Machine-learning estimates, not calculations

| Compound | System | Method | Migration barrier [eV] |
|---|---|---|---|
| β-Ga₂O₃ | migration of the La(Ga)–V(Ga) pair, q = -3 | ML-estimated HSE06 | 2.46 |